Estimated by a model fitted to DFT

ML-estimated r²SCAN+rVV10 predicts that P4/mmm CoPt(100) on Pnma CoB(210) has a work of separation of 4.19 J/m².

ML-estimated r²SCAN+rVV10 predicts that a BaAg5(11-21) (P6/mmm)/CaO2(001) (I4/mmm) junction (remark: this method failed a lab check: work of separation) has a work of separation of 0.98 J/m².